| formula | symmetry | system | functional | remark | result |
|---|---|---|---|---|---|
| ScHf | P-6m2 | (11-22) surface | ML-PBEsol | - | E_vac − EF 3.48 eV |
| Co(0001) on MgAl2O4(001) (spinel structure) | - | - | ML-r²SCAN+rVV10 | this method failed a lab check | separation work 0.89 J/m^2 |
| zinc silicate phase II | - | oxygen-site chlorine | ML-r²SCAN with HSE06 band edges | further charges may be stable | (1+/0) defect level above the top of the valence band 4.73 eV |
| HfNAl6 (111) | P4/mmm, No. 123 | - | ML-r²SCAN | - | E_vac − EF 4.10 eV |